Estimates, from a fitted model

Table. ML-estimated heat of formation [eV/atom].
K₃Lu₂Cs₂Ag₃S₇ = -1.4
GeMo₆O₁₃ = -2.0
CeB₂ = -0.70
Rb₂Ta₂CdF₁₄ = -3.2
RhFe₃ [Pm3̄m, no. 221] = -0.08
Rb3Bi1.77Sb0.23Br9 = -1.3
LiBrO₄ = -0.41
Be₄Fe₂TeO₁₀ = -2.2